Estimates from a network trained on simulations

Q: What does ML-r2SCAN give for Ag5Zn4Al (P4/mmm)?
A: The largest intraband plasma frequency is 8.45 eV.

Q: What does ML-r2SCAN give for La2Ag4Si3O2 (I4/mmm)?
A: The largest intraband plasma frequency is 4.54 eV.

Q: What does ML-r2SCAN give for Ti3Nb3Zn2Si (P-62m)?
A: The largest intraband plasma frequency is 3.26 eV.

Q: What does ML-r2SCAN+rVV10 give for Ga2SnTe15Pd6 (P-62m)?
A: The largest intraband plasma frequency is 2.88 eV.

Task: estimate the ML-r2SCAN result for Nb3MnGa2C2 (P3m1).
Answer: largest intraband plasma frequency 3.93 eV

Q: What does ML-r2SCAN give for NiRu7B16 (P-3m1)?
A: The largest intraband plasma frequency is 4.31 eV.

Task: estimate the ML-r2SCAN result for Mg2In5 (C2/m).
Answer: largest intraband plasma frequency 8.23 eV

Q: What does ML-r2SCAN give for La4FeCu3 (P4/mmm)?
A: The largest intraband plasma frequency is 4.27 eV.

Q: What does ML-r2SCAN give for Rh2Au2Ga3 (C2/m)?
A: The largest intraband plasma frequency is 5.90 eV.

Q: What does ML-r2SCAN give for Cr4Mn5 (I4/mmm)?
A: The largest intraband plasma frequency is 4.32 eV.

Q: What does ML-r2SCAN give for Ta8V4CrMo7 (Fddd)?
A: The largest intraband plasma frequency is 5.85 eV.

Task: estimate the ML-r2SCAN result for Hf5MoFe4 (P4/mmm).
Answer: largest intraband plasma frequency 4.39 eV

Q: What does ML-r2SCAN give for Pt3Te8 (P-3m1)?
A: The largest intraband plasma frequency is 4.67 eV.

Q: What does ML-r2SCAN give for Ti2MoSi (P4/mmm)?
A: The largest intraband plasma frequency is 4.10 eV.

Task: estimate the ML-r2SCAN+U result for NiIr3O6 (P2/m).
Answer: largest intraband plasma frequency 3.42 eV

Task: estimate the ML-r2SCAN result for Ca4Sc2Cu3Si2Rh3 (Pmm2).
Answer: largest intraband plasma frequency 3.93 eV